Wherever a method is named below, the value is a machine-learned estimate of what it would give, not a calculation or measurement. Some random noise has been added.

Result for Au(111) in contact with SiC(110) (zinc blende type) across an interface containing 5.3 chlorine atoms per square nanometre (remark: this method failed its lab check), estimated r²SCAN+rVV10 level, work of separation (relaxed, with the impurity staying on whichever surface gives the lower energy): 0.2 J m-2.
Result for Ti on Ge's site next to interstitial Ag in diamond-cubic Ge (Fd-3m), estimated DFT-HSE06 level, binding energy of the complex (neutral defects, energy cost of separating the pair): 1.79 eV.
In the case of the Mo_i defect at the interface of Cu (fcc) on SiGe(110) (remark: an idealized interface), the interfacial segregation energy from estimated DFT-r2SCAN is -1.5 eV.
[estimated DFT-r2SCAN] The interface segregation energy (lowest-energy interface site minus semiconductor bulk site) for the Na_i defect located at the SiGe(100)/amorphous Ti₀.₈B₀.₂O₁.₆₃N₀.₁₈ boundary (remark: an idealized interface; a learned potential made the glass) is -4.3 eV.
Property: relaxed separation work (lower of the values for leaving the impurity on the film or on the substrate); system: an interface holding 1.1e15 atoms/cm² of carbon between Au(001) and rock salt-structured NaF(001) (remark: this method failed a lab check: a work of adhesion's change between two substrates); estimated r²SCAN+rVV10 value: about 0.0 J m-2.
According to estimated r²SCAN+rVV10, the relaxed adhesion energy (work per area to split the interface, minimized over which surface keeps the impurity) for the Cr(110)/lithium niobate-structured LiTaO₃(10-10) interface with 1/2 ML of sulfur (remark: this method failed a lab check: a work of adhesion's change between two substrates) equals 0.5 J m-2.
If estimated DFT-HSE06 is used for substitutional Be next to the Zr interstitial in Si-I, the resulting association energy for neutral defects (positive means attraction) is about 2.8 eV.
As for RuAl(110) in contact with β-YF3-structured YF₃(001) across an interface containing oxygen at an areal density of 12.6 nm^-2 (remark: not checked against measurements), the relaxed separation energy per unit area with estimated DFT-r2SCAN comes out at about 0.9 J m-2.
We report the estimated DFT-r2SCAN interfacial work of separation (both surfaces relaxed, impurity retained by the one that binds it more strongly) for an overlayer of Sn(100) on rock salt-structured TaC(001) with 11.0 nitrogen atoms per square nanometre at the buried interface (remark: not checked against measurements) as 0.6 J m-2.
